Estimated by a model fitted to DFT

At the ML-r²SCAN+rVV10 level, the Cu (001)/Ni2B (112) interface (remark: this method has passed no lab check, and failed one on pairs that react) shows a work of interfacial separation per unit area of 3.72 J/m². At the ML-r²SCAN+rVV10 level, ε-GaSe (0001) covered by tetragonal MnGa (001) (remark: this method failed a lab check: work of separation) shows an interface separation energy of 0.98 J/m². According to ML-r²SCAN+rVV10, tetragonal PrOI (001) covered by orthorhombic PdP2O6 (010) has an interface separation energy of 0.18 J/m². According to ML-r²SCAN+rVV10, P63mc AlN(10-10) on Pnma Ca2Sn(100) has an interface separation energy of 1.54 J/m². According to ML-r²SCAN+rVV10, hexagonal Ti2AlC (0001) covered by orthorhombic ScSi (111) has an interface separation energy of 3.45 J/m². At the ML-r²SCAN+rVV10 level, hexagonal Hf5Si3 (10-10) covered by NaCl-type HoS (100) shows an interface separation energy of 2.22 J/m². At the ML-r²SCAN+rVV10 level, zircon-type ThSiO4 (100) covered by orthorhombic WTe2 (001) (remark: this method failed a lab check: work of separation) shows an interface separation energy of 0.38 J/m². At the ML-r²SCAN+rVV10 level, cubic RhSi (100) covered by cubic LaSe (100) shows an interface separation energy of 1.99 J/m². According to ML-r²SCAN+rVV10, hexagonal NbN (10-10) covered by anti-ThCr2Si2-type Gd2BiO2 (101) has an interface separation energy of 1.41 J/m². According to ML-r²SCAN+rVV10, the La (111)/Si-terminated RuSi (111) interface (remark: this method has passed no lab check, and failed one on pairs that react) has a work of interfacial separation per unit area of 3.38 J/m². At the ML-r²SCAN+rVV10 level, orthorhombic HfSi (001) covered by hexagonal PdTe (0001) shows an interface separation energy of 2.7 J/m². According to ML-r²SCAN+rVV10, tetragonal La2Pd2O5 (100) covered by cubic Ir (100) (remark: this method failed a lab check: work of separation) has an interface separation energy of 1.7 J/m². At the ML-r²SCAN+rVV10 level, cubic BaZrO3 (110) covered by skutterudite IrAs3 (110) shows an interface separation energy of 1.13 J/m². At the ML-r²SCAN+rVV10 level, Fd-3m SrPd2(100) on Cmc21 Sr2Nb2O7(010) (remark: this method failed a lab check: work of separation) shows an interface separation energy of 1 J/m². At the ML-r²SCAN+rVV10 level, the Pt3Sn (111)/rutile-structured TiO2 (100) interface (remark: this method failed a lab check: a work of adhesion's change between two substrates) shows a work of interfacial separation per unit area of 0.55 J/m². At the ML-r²SCAN+rVV10 level, InSe (0001) (P63/mmc) covered by rhombohedral BaSiF6 (11-20) shows an interface separation energy of 0.2 J/m². At the ML-r²SCAN+rVV10 level, orthorhombic MoP2 (010) covered by hexagonal Tm (10-11) shows an interface separation energy of 3.56 J/m². According to ML-r²SCAN+rVV10, P63/mcm Zr5Al3C(10-10) on I4/mcm W2B(211) has an interface separation energy of 4.16 J/m². According to ML-r²SCAN+rVV10, orthorhombic YGe (001) covered by rhombohedral HgIn (01-12) has an interface separation energy of 1.42 J/m². According to ML-r²SCAN+rVV10, hexagonal Hf3Al3C5 (0001) covered by hexagonal Sr (10-10) has an interface separation energy of 1.59 J/m². At the ML-r²SCAN+rVV10 level, orthorhombic BaCl2 (001) covered by cubic CaS (100) shows an interface separation energy of 0.49 J/m². According to ML-r²SCAN+rVV10, tetragonal InGaP2 (112) [zincblende (110)] covered by α-W (110) (remark: this method failed a lab check: work of separation) has an interface separation energy of 3.06 J/m². According to ML-r²SCAN+rVV10, orthorhombic GeS (001) covered by L12 ScRh3 (100) (remark: this method failed a lab check: work of separation) has an interface separation energy of 2.48 J/m². According to ML-r²SCAN+rVV10, cubic LiI (100) covered by orthorhombic RbO (001) has an interface separation energy of 0.24 J/m². According to ML-r²SCAN+rVV10, tetragonal AgInS2 (110) covered by antifluorite K2Te (110) has an interface separation energy of 0.65 J/m². At the ML-r²SCAN+rVV10 level, cubic V3Sb (111) covered by tetragonal Nb4O5 (201) shows an interface separation energy of 3.06 J/m². At the ML-r²SCAN+rVV10 level, orthorhombic AlInN2 (010) [wurtzite (10-10)] covered by α-Al (111) (remark: this method failed a lab check: work of separation) shows an interface separation energy of 2.34 J/m². At the ML-r²SCAN+rVV10 level, wurtzite-kesterite Ag2ZnSiS4 (010) covered by hexagonal MnTe (10-10) shows an interface separation energy of 0.48 J/m². According to ML-r²SCAN+rVV10, CsCl-type ErMg (111) covered by cubic Laves phase NdMg2 (111) has an interface separation energy of 2.01 J/m². According to ML-r²SCAN+rVV10, hexagonal ZnO (11-20) covered by cubic CeO2 (110) has an interface separation energy of 1.09 J/m². At the ML-r²SCAN+rVV10 level, Pm-3m ScPd3(111) on P63/mmc Sm(0001) shows an interface separation energy of 3.09 J/m². According to ML-r²SCAN+rVV10, Fm-3m ScB12(110) on Pm-3m TbMg(110) has an interface separation energy of 3.45 J/m².